Please note that all values here are machine-learned estimates of the indicated method's results, not actual calculations or measurements. Some random noise has been added.

In the surrogate r2SCAN description of the CaGe2 (CaSi2 type)/Si(111) interface with one Cl atom in an interstitial position (remark: an idealized interface), the interfacial dopant segregation energy is -3.6 eV.
Note that the surrogate r2SCAN segregation energy for the Pt (fcc)/Si(111) interface with one Li atom in an interstitial position (remark: an idealized interface) is -0.9 eV.
With the surrogate r2SCAN functional, the segregation energy (final minus initial energy as the dopant leaves the semiconductor interior for the best interface site) for interstitial Au at the interface of Si(110) with an overlayer of Ni2Ge (remark: an idealized interface) works out to -2.32 eV.
With the surrogate r2SCAN functional, the interfacial segregation energy (energy at the preferred interface site, taking the semiconductor interior as zero) for one N atom in place of a host Si atom at the Si(110) face beneath a layer of Pt (remark: an idealized interface) works out to -2.2 eV.
Estimated segregation energy (best interface site versus semiconductor bulk, negative values favour pile-up) for an interface between Cr3Si and Si(001) containing the Ru_i defect (remark: an idealized interface) (surrogate r2SCAN): about -2.8 eV.
Surrogate r2SCAN | a single S atom replacing Si located at the Si(110)/YB12 (relaxed from COD 2310102) boundary (remark: an idealized interface) | energy of segregation (dopant at the optimal interface site minus dopant in the semiconductor) | -1.8 eV
In the case of the NiGa/SiGe(001) interface with an extra Fe atom between lattice sites (remark: an idealized interface), the dopant segregation energy from surrogate r2SCAN is about -2.4 eV.
The surrogate r2SCAN result for the segregation energy (negative when the best interface site is more stable than a site inside the semiconductor) of an interstitial vanadium atom located at the Si(001)/amorphous Ga0.9Al0.1O1.5 boundary (remark: an idealized interface; a learned potential made the glass) is about -0.10 eV.
With surrogate r2SCAN, the solute segregation energy (energy with the dopant at its preferred interface site less that with it in the semiconductor) for the C_i defect in the interfacial region of Pd/SiGe(001) (remark: an idealized interface) is -2.3 eV.
